# Neural-network predictions for materials that may not exist (not calculations)

When intermetallic Al₄ZnAgSn₈ (Cmmm) is calculated with ML-r2SCAN, the Drude plasma energy ħΩ_p is 6.47 eV.
When melt-quenched amorphous titanium-zirconium-silicon (60 at.% Ti, 22 at.% Zr and 18 at.% Si) is calculated with ML-r2SCAN (remark: a learned potential made the glass), the density is 5.00 g cm⁻³.